Estimates for ideal, clean interfaces

{"compound": "V2GaC(0001) [P6_3/mmc]/Hf(0001) [P6_3/mmc] interface", "method": "ML-estimated r2SCAN+rVV10", "ideal work of separation [J m-2]": 4.82}